| formula | symmetry | system | functional | remark | result |
|---|---|---|---|---|---|
| Mg₆ScSn₂O₁₂ | C2/m, no. 12 | - | ML-DFT (r2SCAN) | without LO-TO splitting | highest phonon wavenumber at q = 0 (without LO–TO splitting) 663 1/cm |
| Pr₂Mg₂Cu | Cmce, no. 64 | (112)-oriented surface | ML-DFT (r2SCAN) | - | workfunction 3.2 eV |